Estimates, from a fitted model

For each compound: ML-estimated band-gap energy [eV]; ML-estimated highest zone-center phonon frequency [THz]; ML-estimated ΔH_f [eV/atom]; ML-estimated volume per atom [Å³ per atom]
CuO2Rb2: 1.67, 18, -1.23, 20.8
Mn0.66Zn0.34Ga2Se4: 2.46, 8.4, -0.80, 24.5
TiTm2O5 (space group P2_1/c, #14): 3.81, 24, -3.74, 13.04
Zn0.97Mg0.03HgS4C4N4 (space group I-4, #82): 3.32, 64, 0.16, 19.68
V4Ca3Cs2O14: 3.03, 29, -2.76, 16.81
In0.25NbO6Pb2Sc0.75: 3.38, 24, -2.38, 13.67
SnHgRb2S4: 2.69, 11, -0.89, 28.6
Li3ScSe3 (space group R-3): 2.13, 11, -1.62, 19.85
Br0.95F0.05: 2.07, 13, -0.10, 32.8
BiSe0.96Te0.04Cl: 1.41, 6.9, -0.65, 27.7
SmCuSe2ClO6 (space group P-1): 2.74, 27, -1.63, 15.88
RbMnO2: 1.93, 20, -1.96, 15.17
CoMn2Te0.98Se0.02O6: 2.33, 21, -1.65, 11.40
Fe0.1632Mn0.0068ZrSe2: 0.45, 7.7, -1.42, 23.7
LiSb3Se0.3S5.7C: 1.95, 27, -0.31, 22.8
H8Ge16I2O2Cl2: 2.01, 53, -0.26, 20.7